Crystal, Space group, Functional, Solar absorptivity of the opaque material [%]
Tb-Rh-Au compound TbRhAu, #62, ML-r2SCAN meta-GGA, 43.6
lanthanum thallium carbide (La3TlC), #221, ML-r2SCAN meta-GGA, 49.2
Zn-Sn-Pd-Au compound Zn10Sn2Pd9Au3, #10, ML-r2SCAN meta-GGA, 28.8
MgTi3Mn3Sn2Ir3, P-3m1, ML-r2SCAN meta-GGA, 47.2
Ga2Sn2P3Pt11, #129, ML-r2SCAN meta-GGA, 39.7
Sr-Ti-Pd compound SrTi2Pd9, #191, ML-r2SCAN meta-GGA, 41.2
Zr-In-Ga-Ir compound ZrIn4Ga2Ir, #87, ML-r2SCAN meta-GGA, 40.0
BaAuAs2Sn, #107, ML-r2SCAN meta-GGA, 49.0
Ti12MgGe6N5, #51, ML-r2SCAN meta-GGA, 42.9
Sc-Pd-Sn compound ScPd8Sn2, #71, ML-r2SCAN meta-GGA, 39.5
CrNiGe4As2, P63/mmc, ML-r2SCAN meta-GGA, 45.4
Ge3Ni20B6, #225, ML-r2SCAN meta-GGA, 40.1
yttrium palladium tin phosphide (YPd2SnP), #129, ML-r2SCAN meta-GGA, 44.9
La-Sc-Rh compound La3Sc9Rh4, #136, ML-r2SCAN meta-GGA, 42.4
Ti-V-Mo compound Ti2VMo, #123, ML-r2SCAN meta-GGA, 39.1
Zr-Pd-Pt compound Zr2Pd6Pt, #12, ML-r2SCAN meta-GGA, 42.7
Ag4Zn2Al4YBa2, #44, ML-r2SCAN meta-GGA, 37.9
Cr5GaCo2Cu10, P-3m1, ML-r2SCAN meta-GGA, 39.3
calcium scandium cobalt nitride (Ca16ScCo42N9), #225, ML-r2SCAN meta-GGA, 43.4
Pt9Sn5In2Nb3Sr3, #99, ML-r2SCAN meta-GGA, 47.0
Sc3Pd4Sn2, C2/m, ML-r2SCAN meta-GGA, 46.7
PtCu2Mn2UY, #123, ML-r2SCAN meta-GGA, 43.5
ScNiTe4Ga2, #123, ML-r2SCAN meta-GGA, 56.8
HoMo3B7, Pnma, ML-r2SCAN meta-GGA, 44.5
HfZn4Si3, P4/mmm, ML-r2SCAN meta-GGA, 38.6
Pt7NiCu8Al16La8, #8, ML-r2SCAN meta-GGA, 39.2
Tm-Cr-Al compound TmCr4Al8, #139, ML-r2SCAN meta-GGA, 45.0
ordered Hf0.5Ti0.5PdCuGa, #115, ML-r2SCAN meta-GGA, 48.8
Pr-Cd compound Pr2Cd5, #72, ML-r2SCAN meta-GGA, 40.2
BaY2In2Pd2Pt2, P4mm, ML-r2SCAN meta-GGA, 40.7
La-Ni-Ga compound La3Ni3Ga8, #12, ML-r2SCAN meta-GGA, 40.3
Pd-Y compound PdY, #143, ML-r2SCAN meta-GGA, 42.7